Surrogate-model predictions

ML-HSE06 gives the complex formed by a substitutional Re impurity at the C site and Cu at an interstitial site in 4H-silicon carbide a pair binding energy ((Re_C-Cu_i)⁺ from Re_C⁰ + Cu_i⁺, > 0 is attractive) of 1.11 eV. ML-predicted HSE06 predicts that the complex formed by Br on a lattice site and Ge on a lattice site in Si (silicon) has a pair binding energy (Fermi level at the valence band maximum, > 0 is attractive) of 0.09 eV. ML-HSE06 gives the complex formed by a substitutional I impurity at the O site and the O vacancy in monoclinic hafnium dioxide a pair binding energy ((I_O-V_O)⁻ from I_O⁻ + V_O⁰, > 0 is attractive) of 1.49 eV. ML-HSE06 predicts that the complex formed by a substitutional Be impurity at the Ga site and a substitutional Cd impurity at the Ga site in beta-gallia (C2/m, monoclinic) has a pair binding energy (Fermi level at the host's own trapped hole's level, > 0 is attractive) of 0.55 eV. ML-estimated HSE06 gives the complex formed by a substitutional Fe impurity at the Al site and a substitutional Zr impurity at the Al site in α-aluminium oxide (remark: shallow levels aren't counted) a (2+/+) thermodynamic transition level below the conduction band edge of 7.37 eV.